Q: What does ML-DFT-r2SCAN give for the (001) LaNaSi2O6 surface (#139) (from the bulk band edges)?
A: The ionization potential is 5.31 eV.

Q: What does ML-r2SCAN+rVV10 give for the (010) C12H14O16Cd3 surface (#2) (from the bulk band edges)?
A: The ionization potential is 6.83 eV.

Q: What does ML-DFT-HSE06 give for the (001) CsNiO2 surface (#64) (from the bulk band edges)?
A: The ionization potential is 4.86 eV.

Task: estimate the ML-r2SCAN+rVV10 result for the (001) surface of Li2Nb4O11 (C2/m) (from the bulk band edges).
Answer: ionization potential 7.43 eV

Q: What does ML-DFT-HSE06 give for the (001) Mg2HfSe4 surface (#139) (from the bulk band edges)?
A: The ionization potential is 5.90 eV.

Task: estimate the ML-DFT-HSE06 result for the (100) perovskite yttrium scandate surface (from the bulk band edges).
Answer: ionization potential 7.10 eV

Task: estimate the ML-r2SCAN+rVV10 result for the (0001) Ba2ZnBiAs surface (#148) (from the bulk band edges).
Answer: ionization potential 2.40 eV

Q: What does ML-DFT-r2SCAN give for the (001) Li2Cu(WO4)2·2H2O surface (#14) (from the bulk band edges)?
A: The ionization potential is 6.73 eV.

Task: estimate the ML-DFT-r2SCAN result for the (111) Be2V2O7 surface (#15) (from the bulk band edges).
Answer: ionization potential 8.29 eV

Q: What does ML-DFT-HSE06 give for the (102) CaPu2MnS5 surface (#140) (from the bulk band edges)?
A: The ionization potential is 5.25 eV.

Q: What does ML-DFT-HSE06 give for the (010) BaTa2O8·H2O surface (#2) (from the bulk band edges)?
A: The ionization potential is 7.23 eV.

Task: estimate the ML-DFT-HSE06 result for the (01-12) SrWF6 surface (#148) (from the bulk band edges).
Answer: ionization potential 6.26 eV